Surrogate-model predictions

3C-SiC, one K atom in an interstitial position next to the F_C substitutional defect / estimated HSE06 (remark: shallow levels aren't counted) / +2/+1 ionization level above the VBM 1.94 eV
polar orthorhombic HfO2, S on O's site next to Ta on Hf's site / surrogate HSE06 (remark: shallow levels aren't counted) / location of ε(+5/+3) above the valence band edge 1.28 eV